Estimated by a model fitted to DFT

Formula, Theory, Remark, Work of separation [J/m²]
calcium telluride (100)/Cu2CdSnTe4(001), ML-predicted r2SCAN+rVV10, -, 0.6
Fm-3m La(111) on P6/mmm TiB2(10-12), ML-predicted r2SCAN+rVV10, -, 3.5
HgIn(11-20)/CsHgF3(100), ML-predicted r2SCAN+rVV10, this method failed a lab check: work of separation, 1.4
pentatantalum trisilicide (110)/scandium aluminate (001), ML-predicted r2SCAN+rVV10, this method failed a lab check: work of separation, 2
V8N(100)/indium phosphide (100), ML-predicted r2SCAN+rVV10, this method failed a lab check: work of separation, 3.5
lead selenide (100)/barium hydride bromide (001), ML-predicted r2SCAN+rVV10, -, 0.5
zirconium ditelluride (0001)/ruthenium diphosphide (001), ML-predicted r2SCAN+rVV10, this method failed a lab check: work of separation, 0.8
Mn2Au(001)/CaZn2As2(10-11), ML-predicted r2SCAN+rVV10, this method failed a lab check: work of separation, 1.7
ScPt(110)/Pd4Se(100), ML-predicted r2SCAN+rVV10, -, 3.6
Pm-3m HfIr3(110) on P4/mbm Ta3B2(110), ML-predicted r2SCAN+rVV10, -, 5.8
Ta4AlC3(0001)/silicon carbide (111)B [F-43m], ML-predicted r2SCAN+rVV10, this method failed a lab check: work of separation, 5.4
P63/mmc PdTe(10-10) on Fm-3m Pt(110), ML-predicted r2SCAN+rVV10, -, 2.5
strontium oxide (100)/iron diselenide (101), ML-predicted r2SCAN+rVV10, -, 0.5
gold(100)/barium metaplumbate (121), ML-predicted r2SCAN+rVV10, this method failed a lab check: work of separation, 1.3
Mo3Te4(10-11)/trimolybdenum silicide (100), ML-predicted r2SCAN+rVV10, -, 2.4
Ti5Si4(001)/lanthanum phosphide (100), ML-predicted r2SCAN+rVV10, this method failed a lab check: work of separation, 1.7